# Surrogate-model predictions for real and hypothetical materials

ML-HSE predicts that the O_{N} defect in SrSi6N8 [No. 44] (remark: further charges may be stable) has a (+1/0) donor level above the valence band of 4.1 eV. ML-DD-RSH-CAM gives the vanadium self-interstitial in TaNb3V4O20 [No. 6] (remark: further charges may be stable) a (+1/0) donor level above the valence band of 3.5 eV. ML-HSE predicts that the V_{O} defect in CaMg(CO3)2 [No. 148] (remark: further charges may be stable) has a (+1/0) donor level above the valence band of 2.8 eV. ML-HSE predicts that the Ge_{O} defect in orthorhombic antiperovskite Ca3GeO [No. 62] (remark: further charges may be stable) has a (+1/0) donor level above the valence band of 0.2 eV. ML-HSE predicts that the Al_{Mg} defect in Cu2MgGeSe2S2 [No. 42] (remark: further charges may be stable) has a (+1/0) donor level above the valence band of 1.5 eV. ML-HSE predicts that the vanadium self-interstitial in Tl2VF5 [No. 15] (remark: further charges may be stable) has a (+1/0) donor level above the valence band of 2.5 eV. ML-r²SCAN with HSE06 band edges predicts that interstitial S in Ca2Mg3CdS6 [F-43m] (remark: further charges may be stable) has a (+1/0) donor level above the valence band of 0.6 eV. ML-HSE gives the F_{Se} defect in CdInPSe [No. 160] (remark: further charges may be stable) a (+1/0) donor level above the valence band of 1.3 eV. ML-HSE gives the Ti_{i} defect in CaTi5O11 [No. 14] (remark: further charges may be stable) a (+1/0) donor level above the valence band of 4.1 eV. ML-r²SCAN with HSE06 band edges predicts that the Si_{Ga} defect in Ag2Ga2SeS3 [No. 5] (remark: further charges may be stable) has a (+1/0) donor level above the valence band of 2.0 eV. ML-r²SCAN with HSE06 band edges predicts that the C_{Ga} defect in Sr2GaNbO6 [No. 87] (remark: further charges may be stable) has a (+1/0) donor level above the valence band of 4.0 eV. ML-r²SCAN predicts that F on O's site in Ba3Nb2O8 [P63] (remark: further charges may be stable) has a (+1/0) donor level above the valence band of 4.4 eV. ML-HSE gives the V_{Cu} defect in CaCu2O3 [No. 15] (remark: further charges may be stable) a (+1/0) donor level above the valence band of 0.3 eV. ML-DD-RSH-CAM gives the Mg_{Cu} defect in CuCd2O3 [No. 166] (remark: further charges may be stable) a (+1/0) donor level above the valence band of 1.9 eV. ML-HSE gives the F_{S} defect in ordered CdSe0.25S0.75 [No. 160] (remark: further charges may be stable) a (+1/0) donor level above the valence band of 1.7 eV. ML-HSE predicts that the Si_{B} defect in KNa2BO3 [No. 59] (remark: further charges may be stable) has a (+1/0) donor level above the valence band of 2.3 eV. ML-r²SCAN with HSE06 band edges gives the Li_{i} defect in Li2GeS3 [No. 44] (remark: further charges may be stable) a (+1/0) donor level above the valence band of 2.1 eV. ML-r²SCAN with HSE06 band edges predicts that the V_{Fe} defect in Ta2FePtSi2 [No. 4] (remark: further charges may be stable) has a (+1/0) donor level above the valence band of 1.0 eV. ML-r²SCAN with HSE06 band edges gives the H_{i} defect in PbNi6Mn2Te3O18 [No. 176] (remark: further charges may be stable) a (+1/0) donor level above the valence band of 2.5 eV. ML-r²SCAN with HSE06 band edges gives the Sb_{Sr} defect in SrSb2B2O7 [No. 155] (remark: further charges may be stable) a (+1/0) donor level above the valence band of 2.7 eV. ML-DD-RSH-CAM gives the Al_{Zn} defect in CuZnScSe3 [No. 8] (remark: further charges may be stable) a (+1/0) donor level above the valence band of 2.0 eV. ML-DD-RSH-CAM gives Sb on Ge's site in MgGeO3 [C2/c] (remark: further charges may be stable) a (+1/0) donor level above the valence band of 4.7 eV. ML-HSE gives the F_{O} defect in BaNb4O8(PO4)2 [No. 121] (remark: further charges may be stable) a (+1/0) donor level above the valence band of 3.5 eV. ML-r²SCAN with HSE06 band edges gives the S_{N} defect in ordered Ga0.25Al0.75N [No. 31] (remark: further charges may be stable) a (+1/0) donor level above the valence band of 4.7 eV.